Machine-learning estimates for known or invented materials:

Within ML-r2SCAN meta-GGA, Ag3Y/a-HfO2 (remark: a learned potential made the glass; this method failed a lab check) is found to have an effective work function of 3.48 eV.

Zr3Ag/a-HfO2 was studied in ML-r2SCAN meta-GGA (remark: a learned potential made the glass; this method failed a lab check), where its effective work function equals 3.52 eV.

Be3Hf/a-HfO2 was studied in ML-r2SCAN meta-GGA (remark: a learned potential made the glass; this method failed a lab check), where its effective work function equals 3.57 eV.

Tl3W/a-SiO2 was studied in ML-r2SCAN meta-GGA (remark: a learned potential made the glass; this method failed a lab check), where its effective work function equals 3.75 eV.

Tc3Si/a-SiO2 was studied in ML-r2SCAN meta-GGA (remark: a learned potential made the glass; this method failed a lab check), where its effective work function equals 4.27 eV.

crystalline W3Ta/a-Al2O3 was studied in ML-r2SCAN meta-GGA (remark: a learned potential made the glass; this method failed a lab check), where its effective work function equals 4.24 eV.

Within ML-r2SCAN meta-GGA, WZr/a-HfO2 (remark: a learned potential made the glass; this method failed a lab check) is found to have an effective work function of 3.54 eV.

largely disordered Zr3Mo/a-Al2O3 was studied in ML-r2SCAN meta-GGA (remark: a learned potential made the glass; this method failed a lab check), where its effective work function equals 3.61 eV.

Mn3Nb/a-SiO2 was studied in ML-r2SCAN meta-GGA (remark: a learned potential made the glass; this method failed a lab check), where its effective work function equals 4.07 eV.

Within ML-r2SCAN meta-GGA, GaMg/a-ZrO2 (remark: a learned potential made the glass; this method failed a lab check) is found to have an effective work function of 3.56 eV.

crystalline TaAlN2/a-HfSiO4, with 2 interfacial O atoms per nm² was studied in ML-r2SCAN meta-GGA (remark: a learned potential made the glass; this method failed a lab check), where its effective work function equals 4.48 eV.

Ti3Sb on amorphous HfO2 was studied in ML-r2SCAN meta-GGA (remark: a learned potential made the glass; this method failed a lab check), where its effective work function equals 3.54 eV.

MoRh on amorphous HfSiO4 was studied in ML-r2SCAN meta-GGA (remark: a learned potential made the glass; this method failed a lab check), where its effective work function equals 4.48 eV.

Within ML-r2SCAN meta-GGA, NbPt/a-HfO2, with 2 interfacial O atoms per nm² (remark: a learned potential made the glass; this method failed a lab check) is found to have an effective work function of 4.21 eV.

Zr/a-Al2O3 was studied in ML-r2SCAN meta-GGA (remark: a learned potential made the glass; this method failed a lab check), where its effective work function equals 3.69 eV.

Within ML-r2SCAN meta-GGA, crystalline W3Ca/a-Al2O3, with 4.5 interfacial O atoms per nm² (remark: a learned potential made the glass; this method failed a lab check) is found to have an effective work function of 3.40 eV.

Within ML-r2SCAN meta-GGA, Co3Pt/a-HfSiO4 (remark: a learned potential made the glass; this method failed a lab check) is found to have an effective work function of 4.75 eV.

Within ML-r2SCAN meta-GGA, crystalline MoW on amorphous Al2O3 with 7 O/nm² between them (remark: a learned potential made the glass; this method failed a lab check) is found to have an effective work function of 4.88 eV.

Within ML-r2SCAN meta-GGA, PtV/a-HfO2, with 2 interfacial O atoms per nm² (remark: a learned potential made the glass; this method failed a lab check) is found to have an effective work function of 4.38 eV.

Within ML-r2SCAN meta-GGA, RuCu/a-HfO2 (remark: a learned potential made the glass; this method failed a lab check) is found to have an effective work function of 4.15 eV.

Ti3Cd/a-ZrO2, with 4.5 interfacial O atoms per nm² was studied in ML-r2SCAN meta-GGA (remark: a learned potential made the glass; this method failed a lab check), where its effective work function equals 3.64 eV.

Within ML-r2SCAN meta-GGA, W3Y/a-HfSiO4 (remark: a learned potential made the glass; this method failed a lab check) is found to have an effective work function of 3.75 eV.

Within ML-r2SCAN meta-GGA, largely disordered MoSr/a-HfSiO4 (remark: a learned potential made the glass; this method failed a lab check) is found to have an effective work function of 3.62 eV.

largely disordered Pt3Hf/a-Al2O3 was studied in ML-r2SCAN meta-GGA (remark: a learned potential made the glass; this method failed a lab check), where its effective work function equals 4.63 eV.